To the reader: each result here is what a machine-learned model estimates the named functional would give, not a calculation or measurement. Some random noise has been added.

Density functional theory with ML-estimated r2SCAN puts the solute segregation energy (energy with the dopant at its preferred interface site less that with it in the semiconductor) for the Tl/Si(001) heterointerface hosting a substitutional In atom (remark: an idealized interface) at -1.73 eV.
At the ML-estimated r2SCAN level, the dopant segregation energy (positive if the dopant prefers the semiconductor interior to every interface site) for V on SiGe(110) with a single Ag interstitial at the interface (remark: an idealized interface) is about -1.9 eV.
We consider one N atom in place of a host Si atom at the plane of contact between Pt and Si(111) (remark: an idealized interface), for which the ML-estimated r2SCAN dopant segregation energy (best interface site relative to the semiconductor interior, negative if the interface is preferred) is -2.3 eV.
If you need the segregation energy for N on the Si sublattice at the interface that Si(110) forms with YC2 (relaxed from COD 1532420) (remark: an idealized interface), ML-estimated r2SCAN gives -2.9 eV.
We consider an interface between SrSi and Ge(001) containing an interstitial Sc atom (remark: an idealized interface), for which the ML-estimated r2SCAN segregation energy (best interface site versus semiconductor bulk, negative values favour pile-up) is -1.53 eV.
Q: What is the ML-estimated r2SCAN segregation energy (final minus initial energy as the dopant leaves the semiconductor interior for the best interface site) for the Au interstitial where CoSi2 meets SiGe(110) (remark: an idealized interface)? A: -1.6 eV.
The ML-estimated r2SCAN functional places the best-site segregation energy (interface minus semiconductor interior) for an interstitial H atom at the junction of CoSi and SiGe(001) (remark: an idealized interface) at -1.64 eV.
The interface segregation energy obtained with ML-estimated r2SCAN for the Hf2Cu/Si(110) heterointerface hosting one In atom in place of a host Si atom (remark: an idealized interface) is about -1.4 eV.
Within the ML-estimated r2SCAN approximation, the segregation energy (energy change on moving the dopant from inside the semiconductor to its most stable interface site) for one H atom in an interstitial position placed at the Ta2Ni (relaxed from COD 1524530)-on-Si(001) interface (remark: an idealized interface) takes the value -1.1 eV.
Within the ML-estimated r2SCAN approximation, the energy of segregation (dopant at the optimal interface site minus dopant in the semiconductor) for one Au atom in an interstitial position at the plane of contact between amorphous La2O3 and Ge(001) (remark: an idealized interface; a learned potential made the glass) takes the value -2.4 eV.
Method: ML-estimated r2SCAN; property: segregation energy (final minus initial energy as the dopant leaves the semiconductor interior for the best interface site); structure: substitutional Al on the Ge site at the interface of Er3Si5 on Ge(001) (remark: an idealized interface); value: -1.1 eV.
The ML-estimated r2SCAN value of the segregation energy (final minus initial energy as the dopant leaves the semiconductor interior for the best interface site) for Sb substituting for Si at the Si(111) face beneath a layer of ZrCu5 (remark: an idealized interface) is -0.6 eV.
We consider a single S interstitial sitting between the amorphous In0.8Nb0.2O1.7 film and the Si(001) surface (remark: an idealized interface; a learned potential made the glass), for which the ML-estimated r2SCAN interface segregation energy is -3.45 eV.
